Estimated by a model fitted to DFT

## film of cubic ScAs(100) on hexagonal WC(10-11)
estimated r2SCAN+rVV10 results
work of separation: 3.01 J/m²

## Pnma ZrPtGe(001) on Pm-3m HfRu(111)
estimated r2SCAN+rVV10 results
work of separation: 4.24 J/m²

## film of α-MoGe2(001) on tetragonal Mo3B2(110)
estimated r2SCAN+rVV10 results
work of separation: 4.45 J/m²

## film of bcc W(110) on monoclinic MgWO4(010)
estimated r2SCAN+rVV10 results
remark: this method failed a lab check: work of separation
work of separation: 1.21 J/m²

## film of hexagonal Ho(10-10) on cubic ZrRu(110)
estimated r2SCAN+rVV10 results
work of separation: 3.27 J/m²

## film of antiperovskite Ti3AlN(110) on hexagonal MnSb(10-10)
estimated r2SCAN+rVV10 results
work of separation: 3.14 J/m²

## film of cubic V3Ge(110) on orthorhombic CoB(210)
estimated r2SCAN+rVV10 results
work of separation: 5.18 J/m²

## Pm-3m HfRu(111) on P21/m ZrTe3(001)
estimated r2SCAN+rVV10 results
work of separation: 2.33 J/m²